Properties predicted by machine learning for possibly hypothetical materials.

ZnCoTe3O8 [C2, monoclinic] by ML-DFT-HSE06 => electronic contribution to the dielectric constant 3.88